Estimates for ideal, clean interfaces

estimated r²SCAN+rVV10 predicts that Im-3m Nb(111) on P4/nmm BiOCl(001) (remark: this method failed a lab check: work of separation) has a W_sep of 1.1 J/m².
estimated r²SCAN+rVV10 gives tetragonal CrO₂ (110)/hexagonal CrSi₂ (101̄0) (remark: this method failed a lab check: work of separation) a W_sep of 3.03 J/m².
estimated r²SCAN+rVV10 gives cubic LaRu₂ (110)/cubic La₂Hf₂O₇ (110) (remark: this method failed a lab check: work of separation) a W_sep of 1.34 J/m².
estimated r²SCAN+rVV10 predicts that β-Co (111)/cubic Ar (110) (remark: this method failed a lab check: work of separation) has a W_sep of 0.15 J/m².
estimated r²SCAN+rVV10 predicts that monoclinic Pt₃Si (110)/tetragonal PbTiO₃ (100) (remark: this method failed a lab check: work of separation) has a W_sep of 1.48 J/m².
estimated r²SCAN+rVV10 predicts that I222 Ag2BaSnSe4(001) on R-3m SnSb2Te4(0001) has a W_sep of 0.25 J/m².
estimated r²SCAN+rVV10 predicts that tetragonal MnPd (001)/orthorhombic perovskite YScO₃ (100) (remark: this method failed a lab check: work of separation) has a W_sep of 1.75 J/m².
estimated r²SCAN+rVV10 gives Fm-3m Pb(100) on Fm-3m Ca(100) a W_sep of 1.36 J/m².
estimated r²SCAN+rVV10 gives the CoAl (110)/Ta₂C (011̄1) interface (remark: this method has passed no lab check, and failed one on pairs that react) a W_sep of 3.77 J/m².
estimated r²SCAN+rVV10 predicts that orthorhombic V₂B₃ (010)/L12 Ni₃Si (110) has a W_sep of 5.16 J/m².
estimated r²SCAN+rVV10 gives tetragonal CrO₂ (110)/cubic Laves phase NdMg₂ (100) a W_sep of 3.61 J/m².
estimated r²SCAN+rVV10 gives monoclinic NbAs₂ (001)/TiSi₂ (111) [Fddd] a W_sep of 2.8 J/m².
estimated r²SCAN+rVV10 predicts that trigonal NiTe₂ (0001)/orthorhombic Ca₃SiO (110) (remark: this method failed a lab check: work of separation) has a W_sep of 1.51 J/m².
estimated r²SCAN+rVV10 predicts that face-centered cubic Pd (111)/tetragonal Co₂B (211) has a W_sep of 4.47 J/m².
estimated r²SCAN+rVV10 predicts that the Sc (0001)/LaScO₃ (100) interface (remark: this method failed a lab check: a work of adhesion's change between two substrates) has a W_sep of 2.18 J/m².
estimated r²SCAN+rVV10 predicts that Pu2C3-type Y₂C₃ (110)/cubic SrZrO₃ (110) (remark: this method failed a lab check: work of separation) has a W_sep of 1.84 J/m².
estimated r²SCAN+rVV10 predicts that R-3c InF3(10-14) on Cmce FeSi2(010) has a W_sep of 1.48 J/m².
estimated r²SCAN+rVV10 gives the La (111)/La₂SiO₅ (100) interface (remark: this method failed a lab check: a work of adhesion's change between two substrates) a W_sep of 1.28 J/m².
estimated r²SCAN+rVV10 predicts that rutile-type RuO₂ (110)/cubic CdF₂ (110) (remark: this method failed a lab check: work of separation) has a W_sep of 1.07 J/m².
estimated r²SCAN+rVV10 predicts that orthorhombic Fe₃Al₂Si₄ (010)/Fe2P-type Pd₂Si (101̄0) has a W_sep of 3.51 J/m².
estimated r²SCAN+rVV10 gives trigonal Ni₂In₃ (011̄1)/rhombohedral CuRhO₂ (011̄2) (remark: this method failed a lab check: work of separation) a W_sep of 1.84 J/m².
estimated r²SCAN+rVV10 predicts that cubic BaNbO₃ (100)/tetragonal Hf₃Te₂ (001) has a W_sep of 0.85 J/m².
estimated r²SCAN+rVV10 predicts that orthorhombic YGe (001)/trigonal SrMg₂Sb₂ (0001) (remark: this method failed a lab check: work of separation) has a W_sep of 1.14 J/m².
estimated r²SCAN+rVV10 predicts that Pnma SrH2(001) on Pbam Ca2SnO4(010) has a W_sep of 1.33 J/m².